Output of a DFT surrogate for known or invented materials

Crystal	Symmetry	Theory	Effective mass of a hole (m*$_h$) [m_0]
C$_7$H$_{13}$AtO$_5$	C2	ML-r2SCAN+rVV10	6.3
Ac$_8$H$_{18}$Cu$_2$O$_9$	P2/c	ML-r2SCAN+rVV10	2.99
BaAuI	Pnma	ML-r2SCAN+rVV10	0.66
Na$_2$Pb$_3$Br$_8$	C2/m	ML-r2SCAN+rVV10	1.77